Surrogate-model predictions

cuprous oxide (111) (Pn-3m) with a SrZn$_2$As$_2$(0001) (P-3m1) overlayer
functional: ML-predicted r2SCAN+rVV10
work of separation: 1.2 J/m²